These calculated values have been blurred a little, so none is exact

## orthorhombic Si2N2O (space group Cmc21, orthorhombic), diffusion of interstitial Ti, charge state +2, unpaired electrons: 2
approximate r2SCAN results
[0 0 1] migration barrier: 1.64 eV